Surrogate-model predictions

estimated r2SCAN+rVV10 predicts that monoclinic magnesium metavanadate (001) grown on tetragonal BaAu2O4(110) has a work of separation of 0.77 J/m².